Machine-learning estimates, not calculations

According to ML-HSE06, the (V_Mg + V_Mg) complex in periclase (MgO) has a binding energy for V_Mg (q = -1) + V_Mg (q = 0) → (V_Mg–V_Mg) (q = -1) (positive = bound) of 1.45 eV.

At the ML-estimated HSE06 level, the (Y_In + V_In) complex in InGaZnO4 in P2/m, #10 (ordered alloy phase) shows a binding energy for Y_In (q = 0) + V_In (q = -3) → (Y_In–V_In) (q = -3) (positive = bound) of 0.16 eV.

At the ML-predicted HSE06 level, the (Li_La + V_La) complex in rhombohedral perovskite LaAlO3 shows a binding energy for neutral defects (positive = bound) of 1.39 eV.

At the ML-estimated HSE06 level, B on Ge's site next to Se on Ge's site in zinc-blende SiGe in F-43m (an ordered alloy) shows a binding energy for B_Ge (q = -1) + Se_Ge (q = +2) → (B_Ge–Se_Ge) (q = +1) (positive = bound) of 0.47 eV.

According to ML-estimated HSE06, the (Na_Hf + W_Hf) complex in monoclinic HfO2 in P21/c, #14 has a binding energy for neutral defects (positive = bound) of 4.86 eV.

According to ML-predicted HSE06, the (O_C + Se_C) complex in 4H-SiC in P63mc, #186 has a binding energy for O_C (q = 0) + Se_C (q = +1) → (O_C–Se_C) (q = +1) (positive = bound) of 1.16 eV.

At the ML-predicted HSE06 level, the (Ga_B + Na_B) complex in hexagonal BN shows a binding energy for Ga_B (q = 0) + Na_B (q = -1) → (Ga_B–Na_B) (q = -1) (positive = bound) of 0.69 eV.

According to surrogate HSE06, the (Be_W + H_i) complex in tungstenite (WS2) in P63/mmc, #194 has a binding energy for Fermi energy at the valence band edge (positive = bound) of 1.22 eV.

According to surrogate HSE06, the (C_As + Cu_i) complex in CuAu-I ordered InGaAs2 in P-4m2, #115 (ordered alloy phase) has a binding energy for C_As (q = -1) + Cu_i (q = +1) → (C_As–Cu_i) (q = 0) (positive = bound) of 0.53 eV.

At the surrogate HSE06 level, the (Hf_B + H_i) complex in cubic BAs shows a binding energy for Hf_B (q = +1) + H_i (q = +1) → (Hf_B–H_i) (q = +2) (positive = bound) of 0.05 eV.

According to estimated HSE06, the (La_Zn + La_Zn) complex in zinc-blende ZnS has a binding energy for neutral defects (positive = bound) of -0.23 eV.

According to surrogate HSE06, the (As_Si + Cu_i) complex in diamond cubic Si has a binding energy for As_Si (q = +1) + Cu_i (q = +1) → (As_Si–Cu_i) (q = +2) (positive = bound) of -0.42 eV.

According to estimated HSE06, the (C_O + O_i) complex in cubic In2O3 has a binding energy for neutral defects (positive = bound) of 3.83 eV.

According to surrogate HSE06, the (Cd_In + Ti_In) complex in zinc-blende InP in F-43m, #216 has a binding energy for Fermi energy at mid-gap (positive = bound) of 0.34 eV.

At the surrogate HSE06 level, the (Ga_Al + Sb_Al) complex in w-AlN shows a binding energy for Ga_Al (q = 0) + Sb_Al (q = +2) → (Ga_Al–Sb_Al) (q = +2) (positive = bound) of 0 eV.

At the estimated HSE06 level, the (Ca_Ga + N_i) complex in β-Ga2O3 shows a binding energy for Ca_Ga (q = -1) + N_i (q = 0) → (Ca_Ga–N_i) (q = -1) (positive = bound) of 0.24 eV.

According to surrogate HSE06, N on O's site next to a vacancy of O in Cu2O in Pn-3m has a binding energy for Fermi energy at the valence band edge (positive = bound) of 0.24 eV.

According to ML-HSE06, the (P_O + W_Si) complex in zircon-type HfSiO4 has a binding energy for P_O (q = -1) + W_Si (q = 0) → (P_O–W_Si) (q = -1) (positive = bound) of 0.96 eV.

According to estimated HSE06, the (Sn_Ga + Cr_i) complex in cubic GaAs has a binding energy for Sn_Ga (q = +1) + Cr_i (q = 0) → (Sn_Ga–Cr_i) (q = +1) (positive = bound) of 0.1 eV.

At the surrogate HSE06 level, the (S_N + V_Ga) complex in hexagonal GaN shows a binding energy for neutral defects (positive = bound) of 4.02 eV.

According to ML-HSE06, B on Si's site next to Li on Si's site in alpha-quartz SiO2 in P3221 has a binding energy for B_Si (q = 0) + Li_Si (q = +1) → (B_Si–Li_Si) (q = +1) (positive = bound) of 1.93 eV.

At the ML-estimated HSE06 level, Ba on Zr's site next to Sn on Zr's site in monoclinic ZrO2 in P21/c shows a binding energy for Ba_Zr (q = -2) + Sn_Zr (q = 0) → (Ba_Zr–Sn_Zr) (q = -2) (positive = bound) of 0.38 eV.

At the surrogate HSE06 level, the (In_Hf + Cr_i) complex in HfZrO4 in Pc, #7 (ordered alloy phase) shows a binding energy for In_Hf (q = -1) + Cr_i (q = -2) → (In_Hf–Cr_i) (q = -3) (positive = bound) of 0.09 eV.

According to ML-predicted HSE06, the (Na_Sn + Zr_Sn) complex in alpha-SnO has a binding energy for neutral defects (positive = bound) of 0.1 eV.

At the surrogate HSE06 level, F on O's site next to interstitial Li in wurtzite BeO in P63mc shows a binding energy for Fermi energy at the valence band edge (positive = bound) of -0.96 eV.

According to ML-estimated HSE06, the (V_C + Li_i) complex in diamond (C) has a binding energy for V_C (q = -1) + Li_i (q = +1) → (V_C–Li_i) (q = 0) (positive = bound) of 4.79 eV.

According to ML-HSE06, the (Cd_Ge + Li_i) complex in Ge-I has a binding energy for Fermi energy at mid-gap (positive = bound) of 0.72 eV.

At the ML-estimated HSE06 level, the (S_N + C_i) complex in β-Si3N4 shows a binding energy for S_N (q = +1) + C_i (q = +1) → (S_N–C_i) (q = +2) (positive = bound) of -0.68 eV.

According to surrogate HSE06, the (Mo_Al + Nb_Al) complex in zinc-blende AlAs in F-43m, #216 has a binding energy for Fermi energy at the valence band edge (positive = bound) of -0.9 eV.

At the ML-HSE06 level, the (F_Sb + K_i) complex in zinc-blende GaSb in F-43m, #216 shows a binding energy for F_Sb (q = -2) + K_i (q = +1) → (F_Sb–K_i) (q = -1) (positive = bound) of 1.15 eV.

At the surrogate HSE06 level, the (B_Ti + Mg_Ti) complex in anatase TiO2 in I41/amd, #141 shows a binding energy for Fermi energy at mid-gap (positive = bound) of 0.07 eV.

At the ML-predicted HSE06 level, Li on La's site next to interstitial O in hexagonal La2O3 in P-3m1 shows a binding energy for Li_La (q = 0) + O_i (q = 0) → (Li_La–O_i) (q = 0) (positive = bound) of 0.98 eV.